Estimates from a network trained on simulations for real and hypothetical materials (not calculations).

compound, space group, theory, result
Rh3LuB2, P6/mmm, ML-DFT (r2SCAN), plasma frequency 4.91 eV
LaAl6CoBPd4Rh4, P4mm, ML-DFT (r2SCAN), plasma frequency 3.42 eV
Sn2Ni3Ca, P63/mmc, ML-DFT (r2SCAN), plasma frequency 4.64 eV
Sc3Ti2SnGe2C, P63/mmc, ML-DFT (r2SCAN), plasma energy in r2SCAN 2.24 eV